# Approximate values from a learned model for real and hypothetical materials (not first-principles results)

According to ML-r²SCAN with HSE06's shift, amorphous BiTiO<sub>x</sub> (Bi:Ti = 96:4) (remark: a learned potential made the glass; this method failed a lab check) has an estimated optical band gap E<sub>g</sub> from the Tauc plot of 2.97 eV.
At the ML-r²SCAN with HSE06's shift level, amorphous Ti<sub>0.75</sub>Ta<sub>0.25</sub>O<sub>x</sub> (remark: a learned potential made the glass; this method failed a lab check) shows an estimated optical band gap E<sub>g</sub> from the Tauc plot of 4.10 eV.